Machine-learned estimates follow: all values approximate what the named method would give, and none is a calculation or measurement. Some random noise has been added.

For a system consisting of an interstitial C atom trapped by a vacant site bordered by two S in substitutional positions in Si, the estimated HSE06 trap binding energy (last interstitial only, all species neutral, positive if trapped) is about 2.3 eV.
The value we adopt for the estimated HSE06 complex binding energy for neutral defects (positive means attraction) of the Pt$_{\mathrm{Ge}}$-Al$_{\mathrm{i}}$ associate in α-germanium is 2.4 eV.
At the estimated HSE06 level, the binding energy (positive if bound) for neutral defects for the S–N complex (S_i–N_i) in Ge is 2.4 eV.
Based on estimated HSE06, the total neutral-cluster binding energy for the C3NV cluster in diamond-cubic Ge (Fd-3m) is estimated at 2.5 eV.
For Cu_Si-Co_i in zinc-blende Si0.5Ge0.5 (an ordered alloy), the binding energy of the complex (positive = bound) for neutral defects expected from estimated HSE06 is 1.9 eV.
With exchange and correlation described by estimated HSE06, the interstitial binding energy (relative to the existing neutral cluster and a distant neutral interstitial, positive if bound) for Si containing Zr at an interstitial site attached to the vacancy-dopant cluster AlV is about 2.6 eV.
